Machine-learning estimates, not calculations

Task: estimate the surrogate HSE06 result for Pd on Si's site next to Pt on Si's site in diamond cubic Si in Fd-3m.
Answer: pair binding energy for (Pd_Si-Pt_Si)′ from Pd_Si× + Pt_Si′ (energy cost of separating the pair) 1.23 eV

Q: What does ML-HSE06 give for the (O_i–Cd_Zr) defect complex in HfZrO4 in Pc (ordered alloy structure)?
A: The pair binding energy for (Cd_Zr-O_i)•• from Cd_Zr× + O_i•• (energy cost of separating the pair) is 1.03 eV.

Q: What does ML-HSE06 give for Te on O's site next to W on Hf's site in monoclinic HfO2 in P21/c?
A: The pair binding energy for (Te_O-W_Hf)•• from Te_O× + W_Hf•• (energy cost of separating the pair) is 0.88 eV.

Task: estimate the ML-predicted HSE06 result for the (Si_Ga–P_Ga) defect complex in β-Ga2O3.
Answer: pair binding energy for (P_Ga-Si_Ga)• from P_Ga× + Si_Ga• (energy cost of separating the pair) 0.21 eV

Q: What does ML-predicted HSE06 give for S on Si's site next to interstitial vanadium (V, which isn't a vacancy) in 4H-SiC in P63mc?
A: The pair binding energy for (S_Si-vanadium_i)′ from S_Si× + vanadium_i′ (energy cost of separating the pair) is 1.78 eV.

Q: What does estimated HSE06 give for the (Fe_i–Zr_Si) defect complex in β-Si3N4?
A: The pair binding energy for (Zr_Si-Fe_i)••• from Zr_Si× + Fe_i••• (energy cost of separating the pair) is 0.43 eV.

Task: estimate the ML-predicted HSE06 result for Ge on Ga's site next to Na on Ga's site in wurtzite GaN in P63mc.
Answer: pair binding energy for (Ge_Ga-Na_Ga)• from Ge_Ga• + Na_Ga× (energy cost of separating the pair) 0.35 eV

Q: What does ML-estimated HSE06 give for the (C_i–Fe_Zn) defect complex in wurtzite ZnO?
A: The pair binding energy for EF at the CBM (energy cost of separating the pair) is 0.73 eV.